Predictions of a model fitted to DFT (not simulated directly).

Q: What does an ML model of the study of a defect (r²SCAN, against HSE06's band edges, with one trapped carrier's self-interaction removed) give for N on O's site in Ag2Au3Sc5O10 (C2/m) (remark: further charges may be stable)?
A: The ΔHf of the defect at EF = E_VBM + Eg/2 in its most favorable growth limit is 4.18 eV.

Q: What does an ML model of the study of a defect (r²SCAN+rVV10, against HSE06's band edges, with one trapped carrier's self-interaction removed) give for the point defect O_F in hexagonal Ag₂ThF₆ (P6̄2m, no. 189) (remark: further charges may be stable)?
A: The ΔHf of the defect at EF = E_VBM + Eg/2 in its most favorable growth limit is 1.27 eV.

Task: estimate the ML-r²SCAN with HSE06 band edges result for the point defect V_Na in monoclinic Na₂Ca₆Ge₄O₁₅ (P2/c, no. 13) (at the defect's most favorable μ limit) (remark: further charges may be stable).
Answer: defect formation energy with EF halfway between the VBM and CBM 0.37 eV

Task: estimate the ML model of the study of a defect (r²SCAN+rVV10, against HSE06's band edges) result for the point defect Niᵢ in rhombohedral Mn₂SbI (R3̄m, no. 166) (remark: further charges may be stable).
Answer: ΔHf of the defect at EF = E_VBM + Eg/2 in its most favorable growth limit 1.64 eV

Task: estimate the ML-r²SCAN+rVV10 with HSE06 band edges result for the point defect Hᵢ in tetragonal Cu₂CdSiTe₄ (I4̄2m, no. 121) (at the defect's most favorable μ limit) (remark: further charges may be stable).
Answer: defect formation energy with EF halfway between the VBM and CBM 1.62 eV

Task: estimate the ML-r²SCAN+rVV10 with HSE06 band edges result for S vacancy in La3NiGeS7 (P1) (in the growth that favours it most) (remark: further charges may be stable).
Answer: defect formation energy with EF halfway between the VBM and CBM 1.17 eV

Task: estimate the ML model of the study of a defect (r²SCAN+rVV10, against HSE06's band edges) result for the point defect Be_Al in tetragonal InAlAs₂ (P4̄m2, no. 115) (remark: further charges may be stable).
Answer: ΔHf of the defect at EF = E_VBM + Eg/2 in its most favorable growth limit 0.11 eV

Q: What does an ML model of the study of a defect (r²SCAN, against HSE06's band edges) give for the point defect Hᵢ in rhombohedral La₃YO₆ (R3̄, no. 148) (remark: further charges may be stable)?
A: The ΔHf of the defect at EF = E_VBM + Eg/2 in its most favorable growth limit is 0.80 eV.

Task: estimate the ML-r²SCAN with HSE06 band edges result for the point defect F_O in orthorhombic BeSi₂O₅ (Ccc2, no. 37) (at the defect's most favorable μ limit) (remark: further charges may be stable).
Answer: defect formation energy with EF halfway between the VBM and CBM 0.91 eV

Task: estimate the ML-r²SCAN+rVV10 with HSE06 band edges result for the point defect Sr_Cs in monoclinic Cs₂SiTe₄ (C2/m, no. 12) (at the defect's most favorable μ limit) (remark: further charges may be stable).
Answer: defect formation energy with EF halfway between the VBM and CBM 1.02 eV

Task: estimate the ML-r²SCAN+rVV10 with HSE06 band edges result for a vanadium-for-titanium substitution in tetragonal Cd₂TiTe₄ (I4̄, no. 82) (at the defect's most favorable μ limit) (remark: further charges may be stable).
Answer: defect formation energy with EF halfway between the VBM and CBM 0.64 eV

Q: What does ML-r²SCAN+rVV10 with HSE06 band edges give for the point defect Hg_Tl in monoclinic Tl₂Hg₃S₄ (C2/c, no. 15) (at the defect's most favorable μ limit) (remark: further charges may be stable)?
A: The defect formation energy with EF halfway between the VBM and CBM is 0.65 eV.

Q: What does ML-r²SCAN with HSE06 band edges give for the point defect Zr_Y in hexagonal Y₃CuSnSe₇ (P6₃, no. 173) (at the defect's most favorable μ limit) (remark: further charges may be stable)?
A: The defect formation energy with EF halfway between the VBM and CBM is 0.86 eV.

Q: What does ML-r²SCAN+rVV10 with HSE06 band edges give for Ba on Cs's site in CsOH·3H2O (P21/c) (in the growth that favours it most) (remark: further charges may be stable)?
A: The defect formation energy with EF halfway between the VBM and CBM is 0.80 eV.

Q: What does ML-r²SCAN+rVV10 with HSE06 band edges give for the point defect Ce_Ca in hexagonal CaAgP (P6₃/mmc, no. 194) (at the defect's most favorable μ limit) (remark: further charges may be stable)?
A: The defect formation energy with EF halfway between the VBM and CBM is 0.99 eV.

Task: estimate the ML-r²SCAN with HSE06 band edges result for the point defect O_Be in monoclinic Na₂BeO₂ (C2/m, no. 12) (at the defect's most favorable μ limit) (remark: further charges may be stable).
Answer: defect formation energy with EF halfway between the VBM and CBM 2.31 eV

Task: estimate the ML-r²SCAN with HSE06 band edges result for the point defect Cl_O in tetragonal Zr₉Si₇O₃₂ (I4̄2m, no. 121) (at the defect's most favorable μ limit) (remark: further charges may be stable).
Answer: defect formation energy with EF halfway between the VBM and CBM 1.18 eV

Task: estimate the ML model of the study of a defect (r²SCAN+rVV10, against HSE06's band edges) result for interstitial vanadium in orthorhombic Ba₂InCrTe₅ (Cmc2₁, no. 36) (remark: further charges may be stable).
Answer: ΔHf of the defect at EF = E_VBM + Eg/2 in its most favorable growth limit 1.37 eV

Task: estimate the ML-r²SCAN with HSE06 band edges result for a vanadium-for-magnesium substitution in rock-salt MgO (at the defect's most favorable μ limit) (remark: further charges may be stable).
Answer: defect formation energy with EF halfway between the VBM and CBM 0.17 eV

Task: estimate the ML-r²SCAN with HSE06 band edges result for O vacancy in CuZnO2 (Pna21) (in the growth that favours it most) (remark: further charges may be stable).
Answer: defect formation energy with EF halfway between the VBM and CBM 1.28 eV

Task: estimate the ML-r²SCAN with HSE06 band edges result for the point defect Au_Ga in monoclinic CaGa₂O₄ (at the defect's most favorable μ limit) (remark: further charges may be stable).
Answer: defect formation energy with EF halfway between the VBM and CBM 2.87 eV

Task: estimate the ML-r²SCAN with HSE06 band edges result for the point defect Al_B in orthorhombic MgB₂C₂ (Cmce, no. 64) (at the defect's most favorable μ limit) (remark: further charges may be stable).
Answer: defect formation energy with EF halfway between the VBM and CBM 2.96 eV

Task: estimate the ML model of the study of a defect (r²SCAN, against HSE06's band edges) result for the point defect As_Se in monoclinic Ag₂CdSiSe₂S₂ (C2, no. 5) (remark: further charges may be stable).
Answer: ΔHf of the defect at EF = E_VBM + Eg/2 in its most favorable growth limit 0.91 eV

Q: What does an ML model of the study of a defect (r²SCAN+rVV10, against HSE06's band edges) give for the point defect Br_S in monoclinic As₄S₄ (P2₁/c, no. 14) (remark: further charges may be stable)?
A: The ΔHf of the defect at EF = E_VBM + Eg/2 in its most favorable growth limit is 1.39 eV.

Task: estimate the ML-r²SCAN+rVV10 with HSE06 band edges result for Mn on Cd's site in CdBeSe2 (I-42d) (in the growth that favours it most) (remark: further charges may be stable).
Answer: defect formation energy with EF halfway between the VBM and CBM -0.11 eV

Task: estimate the ML-r²SCAN with HSE06 band edges result for As vacancy in NaSrAs (P-62m) (in the growth that favours it most) (remark: further charges may be stable).
Answer: defect formation energy with EF halfway between the VBM and CBM 0.36 eV

Task: estimate the ML-r²SCAN+rVV10 with HSE06 band edges result for the point defect V_Cd in monoclinic Cu₂CdSnSe₃S (Cm, no. 8) (at the defect's most favorable μ limit) (remark: further charges may be stable).
Answer: defect formation energy with EF halfway between the VBM and CBM 1.40 eV

Task: estimate the ML-r²SCAN with HSE06 band edges result for the point defect Hᵢ in orthorhombic La₂Ta₃O₈S₂ (Pnnm, no. 58) (at the defect's most favorable μ limit) (remark: further charges may be stable).
Answer: defect formation energy with EF halfway between the VBM and CBM 1.33 eV

Q: What does ML-r²SCAN with HSE06 band edges give for the point defect S_Sc in triclinic ScPS₄ (P1̄, no. 2) (at the defect's most favorable μ limit) (remark: further charges may be stable)?
A: The defect formation energy with EF halfway between the VBM and CBM is 1.34 eV.

Task: estimate the ML model of the study of a defect (r²SCAN, against HSE06's band edges) result for the point defect Naᵢ in tetragonal Hf₂GeSiO₈ (I4̄m2, no. 119) (remark: further charges may be stable).
Answer: ΔHf of the defect at EF = E_VBM + Eg/2 in its most favorable growth limit 3.47 eV

Q: What does ML-r²SCAN with HSE06 band edges give for the point defect O_N in monoclinic NbON (C2/m, no. 12) (at the defect's most favorable μ limit) (remark: further charges may be stable)?
A: The defect formation energy with EF halfway between the VBM and CBM is -0.78 eV.

Q: What does an ML model of the study of a defect (r²SCAN+rVV10, against HSE06's band edges) give for the point defect Cuᵢ in cubic Ga₄Sb₃As (P4̄3m, no. 215) (remark: further charges may be stable)?
A: The ΔHf of the defect at EF = E_VBM + Eg/2 in its most favorable growth limit is 1.24 eV.